Machine-learning estimates for materials that may not exist

ML-r2SCAN run on Mg2TiCr3MoN7 (P63mc) finished: interband imaginary permittivity ε″ at 3 eV = 11.1
ML-r2SCAN run on TmRhGa (P4/mmm) finished: interband imaginary permittivity ε″ at 3 eV = 12.7
ML-r2SCAN run on TaV4Mg3 (Pmmm) finished: interband imaginary permittivity ε″ at 3 eV = 16.7
ML-r2SCAN run on CuZn6Ga2 (Immm) finished: interband imaginary permittivity ε″ at 3 eV = 15.5
ML-r2SCAN run on Ba2SrCa2Ge (I-4m2) finished: interband imaginary permittivity ε″ at 3 eV = 5.58
ML-r2SCAN run on Ac3TePt2 (Cmmm) finished: interband imaginary permittivity ε″ at 3 eV = 7.9
ML-r2SCAN run on Mg3Mn (Cmmm) finished: interband imaginary permittivity ε″ at 3 eV = 6.57
ML-r2SCAN run on MoSn5 (P321) finished: interband imaginary permittivity ε″ at 3 eV = 26.5
ML-r2SCAN run on BaAu2Si2 (P-3c1) finished: interband imaginary permittivity ε″ at 3 eV = 11.5
ML-r2SCAN run on Ti4NbC2Sb (P-6m2) finished: interband imaginary permittivity ε″ at 3 eV = 13.0
ML-r2SCAN run on La2MgAl3Cu4Ni2 (C2) finished: interband imaginary permittivity ε″ at 3 eV = 9.8
ML-r2SCAN run on Zr4Al6W4Se5N13 (P31m) finished: interband imaginary permittivity ε″ at 3 eV = 5.44